Source of all values: a machine-learned model estimating the named method's output, not calculations or measurements. Some random noise has been added.

In the case of interstitial N at the plane of contact between RhSn2 (relaxed from COD 1523795) and Si(001) (remark: an idealized interface), the dopant segregation energy from surrogate r2SCAN is -1.56 eV.
Entry for Pt2Si on Si(110) with interstitial Co at the interface (remark: an idealized interface): surrogate r2SCAN solute segregation energy (energy with the dopant at its preferred interface site less that with it in the semiconductor) = -1.4 eV.
Our surrogate HSE06 estimate of the pairwise binding energy for substitutional N on the O site as a nearest neighbour of the Ag_Cu substitutional defect in cuprite Cu2O (remark: all defects neutral) is about -0.07 eV.
For the GaS2V complex in Ge (Fd-3m) (remark: all defects neutral), the total binding energy expected from surrogate HSE06 is 5.3 eV.
In this work, the complex binding energy (sum of the two neutral formation energies minus that of the neutral pair) for a pair of adjacent defects in silicon comprising a single Y atom replacing Si and a substitutional vanadium atom at the surrogate HSE06 level is about 3.5 eV.
